Rough figures, taken from calculations and perturbed at random.

The approximate DFT-HSE06 data give the transition level (0/−2) below E_c for Ga on Ti's site next to Ga on Ti's site in rutile TiO2 (P42/mnm) (remark: sensitive to the host's soft mode; Ga_Ti–Ga_Ti can rearrange into a lower defect) as about 2.53 eV.
Our approximate DFT-r2SCAN estimate of the energy barrier for three-dimensional migration for Zn migration by the interstitial mechanism in Y3Al5O12 (Ia-3d, garnet, charge +2) is 0.6 eV.
Within the approximate r2SCAN with HSE06 band edges approximation, the electron Schottky barrier for the Gd3Si5–AlGaSb2 (001) interface (remark: this method failed a lab check: a barrier's change between two contacts on one III–V crystal; this method failed a lab check: a barrier's change between two nitrides or other such compounds on Si or Ge; 4f levels left out) takes the value 0.1 eV.
Modelling Pb substituting for Ge at the interface between GaAs and the Ge(110) substrate (1.46×10¹⁴ per cm²) with approximate DFT-r2SCAN, one finds that the band offset shift (GaAs − Ge) is about 0.04 eV.
The VBO (Sb2Te3 − GaS) for the GaS/Sb2Te3 vdW heterojunction (remark: this method failed a lab check: barrier for holes), according to approximate r2SCAN+rVV10 with HSE06 band edges, is 1.8 eV.
System: Te in place of As or P at the interface of In0.5Al0.5As on InP(001) (1.43×10¹⁴ per cm²); functional: approximate DFT-r2SCAN; ΔE_seg (In0.5Al0.5As bulk → interface): about -0.14 eV.
The approximate PBE0 functional places the transition level (+5/+3) above E_v for a nitrogen-for-oxygen substitution next to a titanium-for-hafnium substitution in monoclinic hafnium oxide (P2_1/c, No. 14) (remark: the host may rearrange around N_O–Ti_Hf(+5)) at 1.04 eV.
At the approximate DFT-HSE06 level, the donor level (+1/0) above E_v for a tin vacancy defect next to a hydrogen interstitial defect in rutile tin dioxide (P4_2/mnm, No. 136) (remark: v_Sn–H_i(+1) can rearrange into a lower defect; the host may rearrange around v_Sn–H_i(+1); the host may rearrange around v_Sn–H_i(0); v_Sn–H_i can rearrange into a lower defect) is about 1.23 eV.
Turning to Vac_O-mediated F_O diffusion in zircon-type ZrSiO4 (+3 charge state) (remark: The r2SCAN search in 324 sites also met a path whose top is at only about 2.3 eV), the approximate DFT-r2SCAN energy of the highest saddle point for an impurity jump amounts to about 3.78 eV.
For N in Ta at 600 K, approximate DFT-r2SCAN gives the Gibbs free energy of grain boundary segregation as about -0.67 eV.
Within the approximate DFT-HSE06 approximation, the association energy for (S_O-Zr_Hf)^{+2} from S_O^{+2} + Zr_Hf^{0} (energy cost of separating the pair) for a sulfur-for-oxygen substitution next to a zirconium-for-hafnium substitution in monoclinic hafnium oxide (P2_1/c, No. 14) takes the value about -0.3 eV.
